formula  space group  method  CIE L*
Bi1 Cu2 Na4 Sb1 Te8  No. 156  ML-r2SCAN+rVV10  60.4